Surrogate-model predictions

We ran surrogate r2SCAN+rVV10 on NbRu(101) on top of Nb3Te(100) and found that its ideal work of separation (W_sep) is 3.91 J/m^2. We ran surrogate r2SCAN+rVV10 on Rb2O(110) on top of AlTaO4(010) and found that its ideal work of separation (W_sep) is 1.55 J/m^2. When cubic CuI(110) on top of AlInAs2(100) [zincblende (110)] is calculated with surrogate r2SCAN+rVV10, the ideal work of separation (W_sep) is 1.02 J/m^2. We ran surrogate r2SCAN+rVV10 on RuAl(100) on top of TlBiS2(10-14) (remark: this method failed a lab check: work of separation) and found that its ideal work of separation (W_sep) is 3.73 J/m^2. When Hf5Te4(110) on top of TaN(10-10) [P-6m2] is calculated with surrogate r2SCAN+rVV10, the ideal work of separation (W_sep) is 1.55 J/m^2. We ran surrogate r2SCAN+rVV10 on ferroelectric orthorhombic HfO2(100) on top of AlN(10-10) and found that its ideal work of separation (W_sep) is 2.26 J/m^2. We ran surrogate r2SCAN+rVV10 on Ir(110) on top of MoSi2(001) and found that its ideal work of separation (W_sep) is 5.01 J/m^2. We ran surrogate r2SCAN+rVV10 on P4132 Nb3Al2C(100) on Im-3m Li(100) and found that its ideal work of separation (W_sep) is 2.23 J/m^2. We ran surrogate r2SCAN+rVV10 on SnSe(100) [Pnma] on top of As2S3(010) and found that its ideal work of separation (W_sep) is 0.29 J/m^2. When Hf3Ge2(110) on top of MgB2(10-11) is calculated with surrogate r2SCAN+rVV10, the ideal work of separation (W_sep) is 3.08 J/m^2. We ran surrogate r2SCAN+rVV10 on CuS(0001) on top of Ni2Ge(100) and found that its ideal work of separation (W_sep) is 1.81 J/m^2. When LuPd(100) on top of Cu3Ge(001) is calculated with surrogate r2SCAN+rVV10, the ideal work of separation (W_sep) is 3.07 J/m^2. We ran surrogate r2SCAN+rVV10 on Bi4Se3(0001) on top of TaSb2(10-1) and found that its ideal work of separation (W_sep) is 0.45 J/m^2. We ran surrogate r2SCAN+rVV10 on Y2C(0001) on top of TiAl(101) and found that its ideal work of separation (W_sep) is 2.59 J/m^2. We ran surrogate r2SCAN+rVV10 on P4/mmm TiAl(101) on P4/mmm TiAlN2(110) [rock salt (100)] and found that its ideal work of separation (W_sep) is 1.88 J/m^2. We ran surrogate r2SCAN+rVV10 on ErMg(110) on top of Ni3Si(100) and found that its ideal work of separation (W_sep) is 3.94 J/m^2. When Ti2C(100) on top of Lu(0001) is calculated with surrogate r2SCAN+rVV10, the ideal work of separation (W_sep) is 2.97 J/m^2. We ran surrogate r2SCAN+rVV10 on HfIr3(111) on top of HoTl(110) and found that its ideal work of separation (W_sep) is 3.48 J/m^2. We ran surrogate r2SCAN+rVV10 on WC(10-10) on top of NbRu(111) and found that its ideal work of separation (W_sep) is 5.35 J/m^2. When HoRh(111) on top of AcH2(111) is calculated with surrogate r2SCAN+rVV10, the ideal work of separation (W_sep) is 2.12 J/m^2. When Pt2Te3(0001) on top of VN(100) is calculated with surrogate r2SCAN+rVV10, the ideal work of separation (W_sep) is 0.73 J/m^2. We ran surrogate r2SCAN+rVV10 on PtSe2(0001) on top of FeNi(101) and found that its ideal work of separation (W_sep) is 1.7 J/m^2. We ran surrogate r2SCAN+rVV10 on TaO2(100) on top of Al(110) and found that its ideal work of separation (W_sep) is 1.64 J/m^2. We ran surrogate r2SCAN+rVV10 on Al(111) on BaF2(111) (fluorite structure) (remark: this method failed a lab check: a work of adhesion's change between two substrates) and found that its separation work is 0.51 J/m^2.